Cu-site Y (Y_Cu) in cubic VCu3S4 (P-43m) was studied in ML-r²SCAN with HSE06 band edges (remark: further charges may be stable), where its E(0/1−) - E_VBM equals 1.7 eV.
Within ML-HSE06, Cu vacancy in Cu2SiSe2S (Cmc21) (remark: further charges may be stable) is found to have an E(0/1−) - E_VBM of 0.1 eV.
Cr-site P (P_Cr) in orthorhombic CrO3 (chromium trioxide) (Ama2) was studied in ML-HSE06 (remark: further charges may be stable), where its E(0/1−) - E_VBM equals 2.3 eV.
Within ML-DD-RSH-CAM, Sb-site Sn (Sn_Sb) in monoclinic Be2Si2Sb3P (C2) (remark: further charges may be stable) is found to have an E(0/1−) - E_VBM of 0.1 eV.
Li on Cd's site in MgCd7Te8 (F-43m) was studied in ML-r²SCAN+rVV10 with HSE06 band edges (remark: further charges may be stable), where its E(0/1−) - E_VBM equals 0.1 eV.
Within ML-DD-RSH-CAM, a Sr-on-Mg antisite (Sr_Mg) in monoclinic Ga2Mg2SrN4 (C2/m) (remark: further charges may be stable) is found to have an E(0/1−) - E_VBM of 3.4 eV.
A La-on-N antisite (La_N) in monoclinic YLa3N4 (P2/c) was studied in ML-r²SCAN with HSE06 band edges (remark: further charges may be stable), where its E(0/1−) - E_VBM equals 1.1 eV.
An interstitial H atom (H_i) in orthorhombic WLu2O6 (P212121) was studied in ML-DD-RSH-CAM (remark: further charges may be stable), where its E(0/1−) - E_VBM equals 5.6 eV.
Within ML-HSE06, the N self-interstitial (N_i) in tetragonal ZnSr2N2 (I4/mmm) (remark: further charges may be stable) is found to have an E(0/1−) - E_VBM of 1.2 eV.
O-site C (C_O) in triclinic InSeO4H (P-1) was studied in ML-HSE06 (remark: further charges may be stable), where its E(0/1−) - E_VBM equals 3.4 eV.
A missing Te atom (v_Te) in monoclinic Si7SnGe21Te32W3 (P21/c) was studied in ML-r²SCAN with HSE06 band edges (remark: further charges may be stable), where its E(0/1−) - E_VBM equals 0.4 eV.
Te on Se's site in Cu2ZnGeSe4 (I-42m) was studied in ML-r²SCAN with HSE06 band edges (remark: further charges may be stable), where its E(0/1−) - E_VBM equals 1.1 eV.
A Sb-on-S antisite (Sb_S) in orthorhombic Ga5Sb3S3 (Pmm2) was studied in ML-DD-RSH-CAM (remark: further charges may be stable), where its E(0/1−) - E_VBM equals 0.3 eV.
The O self-interstitial (O_i) in rhombohedral BaSnB2O6 (R-3) was studied in ML-r²SCAN with HSE06 band edges (remark: further charges may be stable), where its E(0/1−) - E_VBM equals 2.7 eV.
Within ML-r²SCAN with HSE06 band edges, S-site N (N_S) in trigonal Y2O2S (yttrium oxysulphide) (P-3m1) (remark: further charges may be stable) is found to have an E(0/1−) - E_VBM of 1.5 eV.
Within ML-r²SCAN+rVV10 with HSE06 band edges, a missing Sn atom (v_Sn) in cubic SnSr3Se4 (I-43m) (remark: further charges may be stable) is found to have an E(0/1−) - E_VBM of 0.3 eV.
Within ML-HSE06, Te on F's site in Ba3GaF9 (Pnma) (remark: further charges may be stable) is found to have an E(0/1−) - E_VBM of 4.4 eV.
Within ML-HSE06, Sc-site Fe (Fe_Sc) in rhombohedral Sc4Ba3O9 (R-3m) (remark: further charges may be stable) is found to have an E(0/1−) - E_VBM of 3.2 eV.
Within ML-HSE06, Ba-site K (K_Ba) in NASICON-type BaZr4P6O24 (remark: further charges may be stable) is found to have an E(0/1−) - E_VBM of 0.7 eV.
Within ML-r²SCAN+rVV10 with HSE06 band edges, As-site C (C_As) in monoclinic LaAs2 (lanthanum diarsenide) (P21/c) (remark: further charges may be stable) is found to have an E(0/1−) - E_VBM of 0.2 eV.
A Te-on-O antisite (Te_O) in cubic Ac2Te2O7 (Fd-3m) was studied in ML-DD-RSH-CAM (remark: further charges may be stable), where its E(0/1−) - E_VBM equals 1.9 eV.
Within ML-HSE06, Sb-site Mn (Mn_Sb) in double perovskite YSr2SbO6 (remark: further charges may be stable) is found to have an E(0/1−) - E_VBM of 0.8 eV.
A W-on-Er antisite (W_Er) in monoclinic WErO4F (P21/c) was studied in ML-r²SCAN with HSE06 band edges (remark: further charges may be stable; 4f levels left out), where its E(0/1−) - E_VBM equals 5.2 eV.
Within ML-DD-RSH-CAM, N-site C (C_N) in orthorhombic SnZn2SiN4 (Pmn21) (remark: further charges may be stable) is found to have an E(0/1−) - E_VBM of 1.7 eV.